# Predictions of a model fitted to DFT for real and hypothetical materials

Within ML-r²SCAN+rVV10, a stack of two IrNiS<sub>4</sub> monolayers (remark: this method failed a lab check) is found to have a work of separation W<sub>sep</sub> of 0.647 J/m².
Within ML-r²SCAN+rVV10, a stack of two Hf<sub>2</sub>GaSe<sub>3</sub> monolayers (remark: this method failed a lab check) is found to have a work of separation W<sub>sep</sub> of 0.367 J/m².
Within ML-r²SCAN+rVV10, a stack of two CuTe<sub>2</sub>I monolayers (remark: this method failed a lab check) is found to have a work of separation W<sub>sep</sub> of 0.301 J/m².
Within ML-r²SCAN+rVV10, a stack of two Ti<sub>2</sub>PTe<sub>2</sub> monolayers (remark: this method failed a lab check) is found to have a work of separation W<sub>sep</sub> of 0.371 J/m².
bilayer Sb2CTe2 was studied in ML-r²SCAN+rVV10 (remark: this method failed a lab check), where its work of separation W<sub>sep</sub> equals 0.334 J/m².
Within ML-r²SCAN+rVV10, a stack of two PdS<sub>2</sub> monolayers (remark: this method failed a lab check) is found to have a work of separation W<sub>sep</sub> of 0.400 J/m².
Within ML-r²SCAN+rVV10, a stack of two ZnAsSe<sub>3</sub> monolayers (remark: this method failed a lab check) is found to have a work of separation W<sub>sep</sub> of 0.275 J/m².
Within ML-r²SCAN+rVV10, a stack of two CuC<sub>2</sub>Se<sub>2</sub>O<sub>6</sub>F<sub>6</sub> monolayers (remark: this method failed a lab check) is found to have a work of separation W<sub>sep</sub> of 0.202 J/m².
bilayer GaSiTe3 was studied in ML-r²SCAN+rVV10 (remark: this method failed a lab check), where its work of separation W<sub>sep</sub> equals 0.271 J/m².
a stack of two ZnAs<sub>2</sub>O<sub>4</sub> monolayers was studied in ML-r²SCAN+rVV10 (remark: this method failed a lab check), where its work of separation W<sub>sep</sub> equals 0.353 J/m².
a stack of two HfRuS<sub>4</sub> monolayers was studied in ML-r²SCAN+rVV10 (remark: this method failed a lab check), where its work of separation W<sub>sep</sub> equals 0.325 J/m².
a stack of two Ge<sub>3</sub>As<sub>2</sub>Se<sub>6</sub> monolayers was studied in ML-r²SCAN+rVV10 (remark: this method failed a lab check), where its work of separation W<sub>sep</sub> equals 0.345 J/m².